# A fitted model's guesses (not simulated directly)

| compound | symmetry | functional | estimated band gap [eV] |
|---|---|---|---|
| MgCu3SiAs2O11 | P-4, #81 | ML-HSE06 | 3.9 |
| Cs2Rb2Sr3Cl10 | P63, #173 | ML-HSE06 | 6.3 |
| C3H9Ga | R-3 | ML-HSE06 | 6.1 |
| KBiGeS4 | P21/c, #14 | ML-DD-RSH-CAM with spin-orbit coupling | 2.8 |
| Ca2Mg3HgNiS7 | R3, #146 | ML-HSE06 | 2.7 |
| Ba9Ca3As6P2 | Pc, #7 | ML-HSE06+D3 | 1.7 |
| ordered Sr0.5Ca0.5S | P63/mmc, #194 | ML-HSE06 | 3.4 |
| Be4H4ClN3 | P21/c | ML-HSE06 | 5.8 |
| cesium calcium hydride (CsCaH3) | P63/mmc, #194 | ML-HSE06 | 3.7 |
| InPbSbTe3 | P3m1, #156 | ML-HSE06 with spin-orbit coupling | 0.0 |
| NaAg2Cl3 | P-3m1, #164 | ML-HSE06 | 3.3 |
| SrPdAl5 | P4/mmm, #123 | ML-HSE06 | 0.0 |